A fitted model's guesses for real and hypothetical materials (not first-principles results).

| crystal | space group | theory | result |
|---|---|---|---|
| Y₂NiPt₃In₄ | P4̄m2, no. 115 | ML-DFT (r2SCAN) | interband ε2 (5 eV) 6.6 |
| Cs9Bi2Se3Cl3O3 | P21 | ML-r2SCAN+rVV10 | estimated gap slope with log volume -0.6 eV |